Machine-learned estimates follow: all values approximate what the named method would give, and none is a calculation or measurement. Some random noise has been added.

Next is Ir (001) deposited over S impurities at 3.8e14 cm⁻² on rutile-structured IrO2 (110) (remark: this method has passed no lab check, and failed one on pairs that react), where ML-r2SCAN+rVV10 puts the relaxed work of separation (cost per unit area of detaching the film, with the impurity on the more favourable face) at about 1.3 J m-2.
For rhombohedral trifluoride-structured AlF3 (01-12) covered first with 11.4 atoms of H per square nanometre and then with Sn (100) (remark: not checked against measurements), we find the ML-DFT-r2SCAN relaxed adhesion energy (work per area to split the interface, minimized over which surface keeps the impurity) to be 0.0 J m-2.
ML-DFT-r2SCAN predicts the work of separation after relaxation for CuPd (110) in contact with rhombohedral perovskite-structured LaAlO3 (10-14) across an interface containing 9.9 atoms of H per square nanometre (remark: not checked against measurements) to be 0.92 J m-2.
In ML-DFT-HSE06, the pair binding energy (neutral pair from neutral constituents, energy cost of separating the pair) associated with the Ba_Ge-H_i associate in germanium is about 2.02 eV.
We report the ML-DFT-r2SCAN interface segregation energy (lowest-energy interface site minus semiconductor bulk site) for B at an interstitial site at the Ge (111) face beneath a layer of ScGe (CrB type) (remark: an idealized interface) as -2.5 eV.
Within the ML-DFT-r2SCAN approximation, the work of separation (relaxed, with the impurity staying on whichever surface gives the lower energy) for W (110) deposited over 9.9e14 atoms/cm² of B on rhombohedral perovskite-structured LaAlO3 (11-20) (remark: not checked against measurements) takes the value 1.66 J m-2.
Going by ML-DFT-r2SCAN, the relaxed separation work for Ga2O3 (010) (β-gallia type) coated with Cu (111), with 10.9 atoms of O per square nanometre at the boundary (remark: not checked against measurements) should be 1.01 J m-2.
The ML-DFT-r2SCAN prediction for the best-site segregation energy of P substituting for Si at the interface that Si (100) forms with Gd (remark: an idealized interface) is about -1.8 eV.
The predicted relaxed separation energy per unit area for an overlayer of Ir (111) on B-terminated aluminium diboride-structured TiB2 (0001) with Ti impurities at 3.6e14 cm⁻² at the buried interface (remark: not checked against measurements), using ML-DFT-r2SCAN, is 3.2 J m-2.
In the case of an overlayer of Au (001) on Si-terminated FeSi-structured CoSi (111) with 3.8 atoms of B per square nanometre at the buried interface (remark: not checked against measurements), the film-substrate work of separation (including relaxation, with the impurity remaining on the surface where it is more stable) from ML-DFT-r2SCAN is 2.40 J m-2.
With the ML-DFT-HSE06 functional, the pair binding energy for neutral defects (positive = bound) for the (N$_{\mathrm{Ge}}$–H$_{\mathrm{i}}$) defect complex in diamond-cubic Ge works out to 2.3 eV.
This section concerns a Fe-on-Si substitution next to a Fe-on-Ge substitution in zinc-blende SiGe (ordered mixed crystal), whose binding energy Eb (positive means attraction) for neutral pair from neutral constituents in ML-DFT-HSE06 is 0.6 eV.
In the ML-DFT-r2SCAN description of an interstitial Nb atom placed at the ZrNi2Ga-on-SiGe (100) interface (remark: an idealized interface), the segregation energy per dopant atom is -2.7 eV.
With exchange and correlation described by ML-r2SCAN+rVV10, the work of separation (relaxed separated slabs minus the joined interface, per unit area, with the impurity on its preferred side) for V (110) on orthorhombic perovskite-structured LaInO3 (100) with an amount of C equivalent to 0.81 ML where the two meet (remark: this method failed a lab check: a work of adhesion's change between two substrates) is 0.96 J m-2.
For the interfacial work of separation (both surfaces relaxed, impurity retained by the one that binds it more strongly) of an interface holding S impurities at 7.5e14 cm⁻² between Au (001) and rutile-structured OsO2 (110) (remark: not checked against measurements), ML-DFT-r2SCAN yields 0.6 J m-2.
We consider an interstitial Sc atom at an interface site in the Zr5Si3/Si (111) stack (remark: an idealized interface), for which the ML-DFT-r2SCAN interfacial segregation energy (energy at the preferred interface site, taking the semiconductor interior as zero) is about -2.0 eV.
